The following values are all machine-learning estimates of the named functional's results, rather than calculations or measurements. Some random noise has been added.

Q: What is the surrogate r²SCAN segregation energy (final minus initial energy as the dopant leaves the semiconductor interior for the best interface site) for the Sb_Si substitutional defect sitting between the nickel monosilicide film and the SiGe(110) surface (remark: an idealized interface)? A: -0.5 eV.
Within surrogate HSE, the binding energy E_b for neutral pair from neutral constituents (positive = bound) for a Si-for-O substitution complexed with Cl at an interstitial site in cubic Y2O3 comes to 2.05 eV.
The surrogate HSE result for the binding energy (positive if they attract) (between neutral defects) of Be on the Si site paired with Ca on the Si site in zinc-blende SiGe (compositionally ordered alloy) is about 1.1 eV.
The table lists the surrogate HSE binding energy Eb (energy cost of separating the pair) for neutral pair from neutral constituents for a defect pair of a substitutional Mg impurity and an interstitial Co atom in cubic diamond (C) as 7.97 eV.
For a scandium–zinc defect pair (Sc<sub>Ge</sub>–Zn<sub>Si</sub>) in zinc-blende SiGe (long-range-ordered alloy), we find the surrogate HSE complex binding energy for neutral defects (> 0 is attractive) to be 1.3 eV.
The entry for a defect pair of a substitutional Al impurity at the Ti site and a substitutional Si impurity at the Ti site in anatase TiO2 (I41/amd, #141) records the surrogate HSE Eb for neutral defects (energy cost of separating the pair) as 0.7 eV.
The surrogate HSE number for the pair binding energy (> 0 is attractive) for neutral pair from neutral constituents of B on In's site next to interstitial vanadium in CuAu-I ordered InGaAs2 (P-4m2, an ordered alloy) is about 1.2 eV.
The surrogate HSE prediction for the binding energy of the added interstitial of the complex formed when molybdenum at an interstitial site joins a complex of one vacancy and three Sn on adjoining lattice sites in silicon-I (remark: all defects neutral) is about 2.2 eV.
Note on a complex of substitutional Mn and the Pt interstitial in Si: binding energy of the complex (neutral pair from neutral constituents, > 0 is attractive) with surrogate HSE is about 3.17 eV.
Note on selenium at a site normally held by Ge at the interface of germanium(001) with an overlayer of aluminum (remark: an idealized interface): segregation energy per atom (most stable interface position minus a position inside the semiconductor) with surrogate r²SCAN is about -2.03 eV.
Going by surrogate r²SCAN, the interfacial segregation energy for a single magnesium atom replacing Si at the interface of AuGa on SiGe(001) (remark: an idealized interface) should be -1.9 eV.
